At the ML-r²SCAN+U level, monoclinic Mn(VO)2(PO4)2 (P2_1/c) shows an energy distance to the next-lowest conduction band with the same spin orientation of 0.00 eV.

According to ML-r²SCAN+rVV10, Ir8Pt8Br49Cl7 (R-3m) has an energy distance to the next-lowest conduction band with the same spin orientation of 0.01 eV.

At the ML-r²SCAN+U level, orthorhombic Co5RhO8 (Cmc2_1) shows an energy distance to the next-lowest conduction band with the same spin orientation of 0.02 eV.

According to ML-r2SCAN, Sr2Cu2P2Te2O13 (C2/c) has an energy distance to the next-lowest conduction band with the same spin orientation of 0.01 eV.

At the ML-r²SCAN+U level, triclinic FrNaFe9(PO4)6F2 (P-1) shows an energy distance to the next-lowest conduction band with the same spin orientation of 0.04 eV.

According to ML-r²SCAN+U, trigonal LaNiPuO6 (P-31c) has an energy distance to the next-lowest conduction band with the same spin orientation of 0.00 eV.

According to ML-r²SCAN+U, CaTi3Mn3GaSb3O19 (Pnma) has an energy distance to the next-lowest conduction band with the same spin orientation of 0.14 eV.

At the ML-r2SCAN level, orthorhombic Sr8MnBe3S12 (Cmce) shows an energy distance to the next-lowest conduction band with the same spin orientation of 0.04 eV.

According to ML-r2SCAN, monoclinic MgAl2CrCoNiO9 (Pm) has an energy distance to the next-lowest conduction band with the same spin orientation of 0.06 eV.

At the ML-r2SCAN level, monoclinic AgScV2Te4 (P2_1/m) shows an energy distance to the next-lowest conduction band with the same spin orientation of 0.04 eV.

At the ML-r²SCAN+U+rVV10 level, KNa2VF6 (P-1) shows an energy distance to the next-lowest conduction band with the same spin orientation of 1.73 eV.

According to ML-r²SCAN+U, triclinic Ba4Fe4I3BrO8 (P-1) has an energy distance to the next-lowest conduction band with the same spin orientation of 0.02 eV.

According to ML-r²SCAN+rVV10, monoclinic Se7H11MnIn2O4P (P2_1) has an energy distance to the next-lowest conduction band with the same spin orientation of 0.23 eV.

According to ML-r2SCAN, orthorhombic Ba5AlOs2Cl11 (Pnma) has an energy distance to the next-lowest conduction band with the same spin orientation of 0.00 eV.

According to ML-r²SCAN+rVV10, Tl2Bi2US6 (C2/m) has an energy distance to the next-lowest conduction band with the same spin orientation of 0.07 eV.

According to ML-r²SCAN+U, Cs9RbFeCo3P4O24 (P21/c) has an energy distance to the next-lowest conduction band with the same spin orientation of 0.01 eV.

At the ML-r²SCAN+rVV10 level, monoclinic C2H8Fe3O10S2 (P2_1/c) shows an energy distance to the next-lowest conduction band with the same spin orientation of 0.01 eV.

According to ML-r²SCAN+U, monoclinic Na4VCd2Ni2F16 (C2) has an energy distance to the next-lowest conduction band with the same spin orientation of 0.08 eV.

According to ML-r²SCAN+U, triclinic Mn5Pd4O2F20 (P1) has an energy distance to the next-lowest conduction band with the same spin orientation of 0.16 eV.

According to ML-r²SCAN+rVV10, monoclinic Rb3Mg2NpS6 (C2/m) has an energy distance to the next-lowest conduction band with the same spin orientation of 0.05 eV.

According to ML-r²SCAN+U, monoclinic VZn2F9 (C2) has an energy distance to the next-lowest conduction band with the same spin orientation of 0.04 eV.

At the ML-r2SCAN level, rhombohedral Na4Y3PuSe8 (R-3m) shows an energy distance to the next-lowest conduction band with the same spin orientation of 0.01 eV.

According to ML-r²SCAN+U, Cu5Cr2O2(PO4)4 (C2) has an energy distance to the next-lowest conduction band with the same spin orientation of 0.04 eV.

At the ML-r²SCAN+U level, orthorhombic NdMn3Cu16Rh18O42 (Pnma) shows an energy distance to the next-lowest conduction band with the same spin orientation of 0.01 eV.